Machine-learning estimates, not calculations

Calculations on a pair made of zinc replacing boron and calcium replacing boron in hexagonal boron nitride with ML-estimated DFT-HSE06 yield a binding energy (positive if they attract) (Ca_B(-1) + Zn_B(-1) → Ca_B–Zn_B(-2)) of -0.77 eV.
With ML-predicted DFT-HSE06, we obtain for a pair made of zirconium replacing hafnium and tungsten replacing hafnium in HfO2 (hafnium(IV) oxide) (Pca21) a binding energy (positive if they attract) (Fermi level at the host's own trapped hole's level) of 0.02 eV.
With surrogate DFT-HSE06, we obtain for a pair made of nitrogen at an interstitial site and iron at an interstitial site in α-quartz silicon(IV) oxide (P3221) a binding energy (positive if they attract) (Fe_i(0) + N_i(-1) → Fe_i–N_i(-1)) of 0.73 eV.
Calculations on a pair made of a nitrogen self-interstitial and copper replacing gallium in wurtzite gallium mononitride (P63mc) with ML-predicted DFT-HSE06 yield a binding energy (positive if they attract) (Cu_Ga(0) + N_i(+2) → Cu_Ga–N_i(+2)) of 2.38 eV.
Calculations on Al on La's site next to interstitial K in hexagonal La2O3 (P-3m1) with estimated DFT-HSE06 yield a binding energy (positive if they attract) (Fermi level at mid-gap) of 0.52 eV.
Calculations on a pair made of tin replacing lanthanum and boron replacing aluminum in rhombohedral lanthanum aluminium oxide with ML-predicted DFT-HSE06 yield a binding energy (positive if they attract) (Fermi level at the conduction band's bottom) of 0.24 eV.
Calculations on Ga on Ge's site next to Ga on Ge's site in alpha-quartz GeO2 (P3121) with estimated DFT-HSE06 yield a binding energy (positive if they attract) (Fermi level at the conduction band's bottom) of -0.87 eV.
With ML-predicted DFT-HSE06, we obtain for a pair made of vanadium at an interstitial site and nitrogen at an interstitial site in monoclinic zirconium(IV) oxide (P21/c) a binding energy (positive if they attract) (N_i(-1) + vanadium_i(+1) → N_i–vanadium_i(0)) of 1.51 eV.
With ML-predicted DFT-HSE06, we obtain for a pair made of an oxygen self-interstitial and calcium replacing hafnium in ordered Hf0.5Zr0.5O2 (Pc) (an ordered alloy) a binding energy (positive if they attract) (between neutral defects) of 1.46 eV.
With ML-predicted DFT-HSE06, we obtain for a pair made of bismuth replacing silicon and arsenic replacing silicon in 4H-carborundum a binding energy (positive if they attract) (Fermi level at mid-gap) of -0.44 eV.
With ML-estimated DFT-HSE06, we obtain for a pair made of fluorine at an interstitial site and the oxygen vacancy in MgO (magnesium monoxide) (Fm-3m) a binding energy (positive if they attract) (v_O(+1) + F_i(-1) → v_O–F_i(0)) of 1.58 eV.
Calculations on a pair made of the selenium vacancy and silicon replacing zinc in cubic zinc monoselenide with estimated DFT-HSE06 yield a binding energy (positive if they attract) (Fermi level at the valence band's top) of -1.58 eV.
Calculations on a pair made of zinc replacing tin and strontium replacing tin in alpha-tin(II) oxide with ML-predicted DFT-HSE06 yield a binding energy (positive if they attract) (Sr_Sn(0) + Zn_Sn(0) → Sr_Sn–Zn_Sn(0)) of 0.16 eV.
With surrogate DFT-HSE06, we obtain for a pair made of copper at an interstitial site and lanthanum replacing boron in cubic boron monoarsenide a binding energy (positive if they attract) (between neutral defects) of 0.33 eV.
Calculations on Lu on Si's site next to interstitial Cl in diamond cubic Si (Fd-3m) with surrogate DFT-HSE06 yield a binding energy (positive if they attract) (between neutral defects) of 1.67 eV.
With estimated DFT-HSE06, we obtain for Cd on Y's site next to Zn on Y's site in cubic Y2O3 (Ia-3) a binding energy (positive if they attract) (between neutral defects) of 0.92 eV.
Calculations on a pair made of carbon at an interstitial site and a gallium substitutional in germanium-I with estimated DFT-HSE06 yield a binding energy (positive if they attract) (between neutral defects) of 0.88 eV.
Calculations on a pair made of silicon replacing gallium and hafnium replacing gallium in monoclinic gallium sesquioxide with ML-estimated DFT-HSE06 yield a binding energy (positive if they attract) (Hf_Ga(+1) + Si_Ga(+1) → Hf_Ga–Si_Ga(+2)) of -0.28 eV.
Calculations on a pair made of hydrogen at an interstitial site and calcium replacing indium in InGaZnO4 (indium gallium zinc oxide) (P2/m) (an ordered alloy) with surrogate DFT-HSE06 yield a binding energy (positive if they attract) (Ca_In(-1) + H_i(+1) → Ca_In–H_i(0)) of 0.7 eV.
Calculations on C on Cd's site next to W on Cd's site in zinc-blende CdTe (F-43m) with ML-predicted DFT-HSE06 yield a binding energy (positive if they attract) (C_Cd(0) + W_Cd(0) → C_Cd–W_Cd(0)) of 0.43 eV.
With ML-predicted DFT-HSE06, we obtain for Al on In's site next to N on P's site in zinc-blende InP (F-43m) a binding energy (positive if they attract) (Al_In(0) + N_P(0) → Al_In–N_P(0)) of 0 eV.
Calculations on a pair made of potassium at an interstitial site and iron at an interstitial site in β-trisilicon tetranitride (P63/m) with surrogate DFT-HSE06 yield a binding energy (positive if they attract) (Fe_i(+2) + K_i(+1) → Fe_i–K_i(+3)) of -0.97 eV.
With surrogate DFT-HSE06, we obtain for a pair made of copper at an interstitial site and selenium replacing silicon in zinc blende Si0.5Ge0.5 (an ordered alloy) a binding energy (positive if they attract) (Se_Si(0) + Cu_i(0) → Se_Si–Cu_i(0)) of 0.74 eV.
With ML-DFT-HSE06, we obtain for a vacancy of O next to interstitial Mn in bixbyite In2O3 (Ia-3) a binding energy (positive if they attract) (v_O(+2) + Mn_i(+4) → v_O–Mn_i(+6)) of -2.15 eV.